ML estimates for real and hypothetical materials (not first-principles results).

| Formula | Space group | Theory | Remark | Result |
|---|---|---|---|---|
| monolayer PtSe2 on PtTe | - | ML-r2SCAN+rVV10 with HSE06 band edges | this method failed a lab check | electron barrier 0.84 eV |
| MgIn₄Ti₅N₁₀(011̄3) surface | #156 | ML-DFT-r2SCAN | - | surface energy 1.16 J/m2 |
| CoMnTe(210) surface | #216 | ML-DFT-r2SCAN | - | work function 4.04 eV |
| Ba₂In₃Si | #25 | ML-DFT-r2SCAN | - | plasma frequency 2.56 eV |